A fitted model's guesses for materials that may not exist (not simulated directly)

When tetragonal Zr2RuCu in P4/mmm is calculated with ML-r²SCAN, the B_0 is 153 GPa.
We ran ML-r²SCAN on orthorhombic Ta6Hf2Tl in Immm and found that its B_0 is 157 GPa.
When tetragonal Ti4MoCN4 in I4/mmm is calculated with ML-r²SCAN+rVV10, the B_0 is 312 GPa.
When monoclinic Rb3CaCe2S6 in C2/m is calculated with ML-r²SCAN+rVV10, the B_0 is 41 GPa.
When rhombohedral KYMgSeS2 in R3m is calculated with ML-r²SCAN, the B_0 is 43 GPa.
We ran ML-r²SCAN on tetragonal RbAgF2 in P4/mmm and found that its B_0 is 51 GPa.
When orthorhombic CsScF4 in Cmcm is calculated with ML-r²SCAN, the B_0 is 34 GPa.
We ran ML-r²SCAN on hexagonal Ni2V9S6 in P-62m and found that its B_0 is 98 GPa.